A fitted model's guesses for materials that may not exist

[ML-HSE] intermetallic BiPt2Zn2 (#194): predicted VBM–CBM gap = 0.00 eV
[ML-HSE] Ba3S5Se3Y2Zr (#1): predicted VBM–CBM gap = 2.06 eV